* SrMg4Ir [No. 51]: ML-r²SCAN bulk modulus B 39.6 GPa
* tetragonal praseodymium oxychloride (001) covered by rhombohedral PdCoO2(01-15): ML-r2SCAN+rVV10 with HSE06 band edges (remark: this method failed a lab check; 4f levels left out) Schottky barrier Φ_n 2.40 eV
* HfB2C2 [No. 127]: ML-r²SCAN predicted energy gap 0.00 eV
* a-BaO-TiO2 (43 mol% TiO2, balance BaO): ML-r2SCAN with HSE06's shift (remark: a learned potential made the glass; this method failed a lab check) predicted band gap energy by the Tauc method 4.79 eV